{"compound": "Ag3AsBi2S13Tl4", "space_group": "P-1, triclinic", "method": "ML-r²SCAN shifted to the HSE06 gap + SOC", "predicted onset energy in excess of the band gap Eg [eV]": 0.14}
{"compound": "NbF5", "space_group": "Pmc21", "method": "ML-r²SCAN+rVV10 shifted to the HSE06 gap", "predicted onset energy in excess of the band gap Eg [eV]": 0.09}
{"compound": "Cs5RbGa2Se2Br16", "space_group": "P-1", "method": "ML-r²SCAN+rVV10 shifted to the HSE06 gap", "predicted onset energy in excess of the band gap Eg [eV]": 0.11}
{"compound": "Br9I3K3Te2Tl", "space_group": "P1, triclinic", "method": "ML-r²SCAN shifted to the HSE06 gap + SOC", "predicted onset energy in excess of the band gap Eg [eV]": 0.11}
{"compound": "AlNaO3Rb2", "space_group": "Cmme, orthorhombic", "method": "ML-r²SCAN+U shifted to the HSE06 gap", "predicted onset energy in excess of the band gap Eg [eV]": 0.45}
{"compound": "ordered Ba0.5Ca0.5Cl2", "space_group": "P2/c, monoclinic", "method": "ML-r²SCAN+rVV10 shifted to the HSE06 gap", "predicted onset energy in excess of the band gap Eg [eV]": 0.19}
{"compound": "Ag6Pa2S9Sn4Te3", "space_group": "P-1, triclinic", "method": "ML-r²SCAN+rVV10 shifted to the HSE06 gap", "predicted onset energy in excess of the band gap Eg [eV]": 0.28}
{"compound": "CoBe4ONH7Cl", "space_group": "P21/m", "method": "ML-r²SCAN+rVV10 shifted to the HSE06 gap", "predicted onset energy in excess of the band gap Eg [eV]": 0.15}